# Output of a DFT surrogate for possibly hypothetical materials (not first-principles results)

Ba2MnNbFe8O15 (#11)
functional: ML-r²SCAN+U
shear modulus of elasticity: 54 GPa

K2CdGeO4 (C2/c)
functional: ML-r2SCAN
bulk modulus B_0: 55 GPa

Hg0.125Zn0.875Te/In0.5625Al0.1875Ga0.25As on GaSb(001)
functional: ML-HSE06 with spin–orbit coupling
remark: this method failed a lab check
conduction band offset (In0.5625Al0.1875Ga0.25As relative to Hg0.125Zn0.875Te): -1.06 eV

FeCoSn2F13 (#36)
functional: ML-r²SCAN+U and HSE06
electronic contribution to the dielectric constant: 2.21

trigonal CaSb2O6 (10-12) covered by tetragonal Ta2B (001)
functional: ML-r²SCAN+rVV10 with HSE06 band edges
remark: this method failed a lab check
Schottky barrier Φ_n: 0.28 eV

TiAl (101)/ZnWO4 (010) (wolframite type)
functional: ML-r²SCAN+rVV10 with HSE06 band edges
Schottky barrier Φ_n: 0.35 eV

VSe2/ML α-In2Se3 (octahedral In down) contact
functional: ML-r²SCAN+rVV10 with HSE06 band edges
remark: this method failed a lab check
Schottky barrier Φ_n: -0.03 eV

ZrCl2 (#194), (10-10) face
functional: ML-r2SCAN
ionization potential: 4.12 eV

ScMoO4Cl (#12)
functional: ML-r2SCAN
remark: without LO-TO splitting
maximum zone-center phonon frequency (no LO-TO splitting): 984 cm^-1

a-TiO2-Ta2O5-ZrO2-Nb2O5 (molar ratio 69:8.6:16.1:6.3)
functional: ML-r²SCAN+rVV10
remark: a learned potential made the glass
mass density: 4.98 g cm⁻³

RbBaBiO4 (#107)
functional: ML-r2SCAN
electronic contribution to the dielectric constant: 4.11

NiFeO(PO4) (Pnma)
functional: ML-HSE06
electronic contribution to the dielectric constant: 3.77

Be4HgCd2GeSb16 (#23), (001) face
functional: ML-r²SCAN+rVV10
E_surf: 0.53 J m-2

Ba2IrO4 (I4/mmm), neutral O vacancy, O-rich
functional: ML-r2SCAN
E_form: 3.14 eV

fcc Ag (100) on top of hexagonal YCuO2 (11-22), fit 2
functional: ML-r²SCAN+rVV10
remark: this method failed a lab check
ideal work of separation (W_sep): 1.09 J m-2

Ca4Al4InPd8 (#217)
functional: ML-r2SCAN
formation energy per atom: -0.79 eV atom⁻¹

PdTi2O6 (#12)
functional: ML-HSE06
low-frequency dielectric constant: 34.1

SrCa4ZnGe2O8 (#2)
functional: ML-r2SCAN
formation energy per atom: -2.54 eV atom⁻¹

InxGa1−xAs (x = 0.5)/ZnS1−xTex (x = 0.8125) heterojunction on In0.25Al0.75As(001)
functional: ML-HSE06 with spin–orbit coupling
remark: this method failed a lab check
conduction band offset (ZnS0.1875Te0.8125 relative to In0.5Ga0.5As): 1.04 eV

Ga2Ag11 (I-43m), neutral Ga vacancy, Ga-rich
functional: ML-r2SCAN
E_form: 0.89 eV

Ta (Im-3m), dilute Tc solute
functional: ML-r2SCAN
solution energy relative to the elemental solute: -0.86 eV

Ba7RaSr4W4N16 (#2)
functional: ML-r2SCAN
electronic contribution to the dielectric constant: 5.14

GaAs0.125P0.625Sb0.25/GaP1−xSbx (x = 0.25) heterojunction on GaAs(001)
functional: ML-HSE06 with spin–orbit coupling
remark: this method failed a lab check
valence band offset (GaAs0.125P0.625Sb0.25 relative to GaP0.75Sb0.25): 0.02 eV

Os (0001)/La2O3 (0001) (A-type sesquioxide type)
functional: ML-r²SCAN+rVV10 with HSE06 band edges
Schottky barrier Φ_n: 2.53 eV

Sr3AsP2 (#189), P_As defect, growth conditions most conducive to defect formation
functional: ML-r²SCAN with HSE06 band edges
remark: further charges may be stable
energy of defect formation with the Fermi level at the gap centre: 0.02 eV

CuRhP (#62), (001) face
functional: ML-r2SCAN
E_surf: 1.05 J m-2

P-3m1 Pr2O2Se(01-11) on I-42d CuInS2(110)
functional: ML-r²SCAN+rVV10 with HSE06 band edges
remark: 4f levels left out
valence band offset (Pr2O2Se relative to CuInS2): -0.39 eV

Sn3Ti4B4 (Immm), (015) surface
functional: ML-r2SCAN
E_vac − E_F: 4.27 eV

Na3MgHNb2O8 (#2)
functional: ML-r2SCAN
electron effective mass: 4.8 m₀

Bi2O2Se (#58), (110) face, from the bulk band edges
functional: ML-r2SCAN
ionization potential: 4.68 eV

In0.625Ga0.375As/In0.3125Al0.6875As0.25Sb0.75 on InAs(001)
functional: ML-HSE06 with spin–orbit coupling
remark: this method failed a lab check
conduction band offset (In0.3125Al0.6875As0.25Sb0.75 relative to In0.625Ga0.375As): 1.28 eV

SrS2 (P-4), P on S's site
functional: ML-r²SCAN with HSE06 band edges
remark: further charges may be stable
charge-state transition level (1+/0) referenced to the VBM: 0.41 eV